Machine-learning estimates, not calculations

compound & symmetry & system & theory & binding energy (positive if they attract) (between neutral defects) [eV] \\
\hline
monoclinic HfO2 & P21/c & Sn on Hf's site next to interstitial N & ML-predicted HSE06 hybrid DFT & 0.17 \\